| Compound | Symmetry | Case | Theory | Remark | Result |
|---|---|---|---|---|---|
| amorphous Sn59Si26Al15 oxide | - | - | ML-r2SCAN | a learned potential made the glass | static relative permittivity 10.6 |
| zircon-type HfSiO4(101)–Cd(0001) interface | - | - | ML-r2SCAN+rVV10 | this method failed a lab check | W_sep 0.81 J m⁻² |
| Re3ON | P63mc | - | ML-r2SCAN | - | predicted VBM–CBM gap 0.00 eV |
| Ba2CrO5 | I4mm | - | ML-HSE06 | - | predicted VBM–CBM gap 2.58 eV |
| ordered Mg0.5Cd0.5Se | P3m1 | native cadmium interstitial (Cd_{i}) | ML-r2SCAN with HSE06 band edges | further charges may be stable | charge-state transition level (-1/0) referenced to the VBM 2.59 eV |
| ZnInGa6 | Pmm2 | - | ML-r2SCAN | - | formation energy per atom 0.11 eV atom⁻¹ |
| amorphous titanium yttrium hafnium oxynitride (Y/(Ti+Y+Hf) = 0.2, Hf/(Ti+Y+Hf) = 0.18, N/(N+O) = 0.05) | - | - | ML-r2SCAN+rVV10 | a learned potential made the glass | Young's modulus (Y) 131 GPa |
| AlSbO4 | C2/m | - | ML-HSE06, on the structure from r2SCAN | - | HSE06 electronic dielectric constant 3.30 |
| a-Si0.93Ba0.07O1.93 | - | - | ML-r2SCAN+rVV10 | a learned potential made the glass | Young's modulus (Y) 63 GPa |
| Sr6CoPt3I2O18 | P-6m2 | - | ML-HSE06 | - | predicted VBM–CBM gap 2.39 eV |
| VMnAl | P4/nmm | - | ML-r2SCAN, from the Fermi surface | - | ⟨ħω_p⟩ 3.16 eV |
| ZnxCd1−xTe (x = 0.1875)/MgTe (substrate: CdTe(001)) | - | - | ML-HSE06 + spin-orbit coupling | this method failed a lab check | valence-band offset (first layer minus the second layer) 0.70 eV |